| compound | symmetry | system | theory | remark | formation energy with the Fermi level at midgap [eV] |
|---|---|---|---|---|---|
| FeP$_4$ | P2$_1$/c, No. 14 | substitutional B on the P site, in the growth that favours it most | ML-r2SCAN with HSE06 band edges | further charges may be stable | 2.01 |